Machine-learning estimates for materials that may not exist.

Crystal, Symmetry, Functional, Refractive index n (λ = 589 nm)
Li4Sm3Ge4B3S19, P-1, ML-r2SCAN shifted to the HSE06 gap, 2.45
triclinic C12H24CoN18O10, #2, ML-r2SCAN+rVV10 shifted to the HSE06 gap, 1.70
triclinic Cr2Hf3Nb(PO4)6, #1, ML-r2SCAN+U shifted to the HSE06 gap, 1.75
monoclinic K2GeH2F8, #12, ML-r2SCAN shifted to the HSE06 gap, 1.37
Dy6NpO12, Imma, ML-r2SCAN shifted to the HSE06 gap, 2.01
monoclinic C14H8Te4, #9, ML-r2SCAN+rVV10 shifted to the HSE06 gap, 2.71
Ag3Br2F, P3m1, ML-r2SCAN+rVV10 shifted to the HSE06 gap, 2.17
triclinic Cu2PdCr2O6, #2, ML-r2SCAN+U shifted to the HSE06 gap, 2.77
orthorhombic Y2S2Se, #72, ML-r2SCAN+rVV10 shifted to the HSE06 gap, 2.72
monoclinic KSn2SbSeF9, #4, ML-r2SCAN+rVV10 shifted to the HSE06 gap, 1.84
RbHgTlSe, F-43m, ML-r2SCAN+rVV10 shifted to the HSE06 gap, 3.90
Sr4Ru2O9, P-1, ML-r2SCAN shifted to the HSE06 gap, 2.50
triclinic CaBi6Te3Se16, #1, "an ML model of an independent-particle absorption spectrum (r2SCAN+rVV10, shifted to HSE06's gap)", 5.11
LiScNiSn, Pm, ML-r2SCAN shifted to the HSE06 gap, 4.34
rhombohedral CsLaS2, #166, ML-r2SCAN+rVV10 shifted to the HSE06 gap, 2.22
monoclinic (TaH4)2Ge7O15, #15, ML-r2SCAN shifted to the HSE06 gap, 1.85
K3InSb2, Ibam, ML-r2SCAN+rVV10 shifted to the HSE06 gap, 3.41
orthorhombic Rb2GaSb2, #62, ML-r2SCAN shifted to the HSE06 gap, 3.46
trigonal Bi6SnSe10, #152, ML-r2SCAN+rVV10 shifted to the HSE06 gap, 5.52
monoclinic Tl3BiCl6, #5, ML-r2SCAN+rVV10 shifted to the HSE06 gap, 2.16
RaMoO3, P1, ML-r2SCAN+U shifted to the HSE06 gap, 2.35
LiV(HSiO4)2, C2/c, ML-r2SCAN+U shifted to the HSE06 gap, 1.81
tetragonal CrGeSbO6, #102, ML-r2SCAN+U shifted to the HSE06 gap, 2.04
Rb2HgSbC4N5, P21, ML-r2SCAN+rVV10 shifted to the HSE06 gap, 1.91